Throughout this document, values are a machine-learned model's estimates of what the named functional would produce, not calculations or measurements. Some random noise has been added.

The ML-r2SCAN meta-GGA number for the best-site segregation energy (interface minus semiconductor interior) of the Ru_i defect placed at the Ca-on-Si(111) interface (remark: an idealized interface) is about -1.1 eV.
The predicted relaxed work of adhesion for Cu(111) on V2O5(001) (shcherbinaite type) with an amount of C equivalent to 0.57 ML trapped beneath the film (remark: this method failed a lab check: a work of adhesion's change between two substrates), using ML-r2SCAN+rVV10, is 0.8 J/m2.
For substitutional P located at the Ge(001)/Lu2O3 boundary (remark: an idealized interface; a learned potential made the glass), ML-r2SCAN meta-GGA gives the interface segregation energy as -0.4 eV.
ML-HSE06 hybrid DFT predicts the total binding energy (fully separated minus clustered, neutral charge states throughout) for the dopant-decorated vacancy NC3V in diamond cubic Si (Fd-3m) to be 4.4 eV.
Going by ML-HSE06 hybrid DFT, the association energy (isolated defects minus complex) for neutral pair from neutral constituents for the Mn<sub>Ge</sub>–Hf<sub>i</sub> complex in diamond-cubic Ge should be about 2.38 eV.
ML-HSE06 hybrid DFT puts the complex binding energy for neutral defects (positive means attraction) for a vacancy of La next to Sn on Al's site in rhombohedral LaAlO3 (R-3c) at about 4.01 eV.
In the case of substitutional Sn at the interface of Al0.6Si0.4O1.7 on Si(001) (remark: an idealized interface; a learned potential made the glass), the segregation energy (minimum dopant energy over interface sites minus its energy within the semiconductor) from ML-r2SCAN meta-GGA is 0.2 eV.
The ML-HSE06 hybrid DFT number for the binding energy (positive if they attract) (between neutral defects) of a Na-vacancy complex (V$_{\mathrm{Ge}}$–Na$_{\mathrm{Ge}}$) in diamond-cubic germanium (Fd$\bar{3}$m) is 2.2 eV.
Q: What is the ML-r2SCAN meta-GGA interfacial segregation energy for the VGe2/Si(001) heterointerface hosting the Sc_i defect (remark: an idealized interface)? A: about -3.2 eV.
Estimated interfacial segregation energy for the Ni interstitial at the interface between Cr3Si (A15) and Si(110) (remark: an idealized interface) (ML-r2SCAN meta-GGA): -1.87 eV.
Turning to the defect in diamond-cubic Ge (Fd-3m) made by adding the Pd interstitial to the vacancy-dopant cluster CV, the ML-HSE06 hybrid DFT neutral-interstitial binding energy amounts to 3.3 eV.
In ML-r2SCAN meta-GGA, the interface segregation energy (referenced to the dopant inside the semiconductor, negative if the best interface site attracts it) associated with the Co interstitial at the interface of Si(001) with an overlayer of alpha-FeSi2 (tetragonal) (remark: an idealized interface) is about -2.53 eV.
When the ScB12/Si(001) heterointerface hosting substitutional Sb (remark: an idealized interface) is treated with ML-r2SCAN meta-GGA, the minimum segregation energy (interface minus semiconductor interior, at the most favourable site) is about -0.8 eV.
